ML estimates for materials that may not exist (not first-principles results).

Y3MgSn2 [No. 123] by ML-DFT (r2SCAN) → shear elastic modulus 31 GPa
Ba3SiS5 [No. 140] by ML-r2SCAN+rVV10 → average electron effective mass 1.0 m_e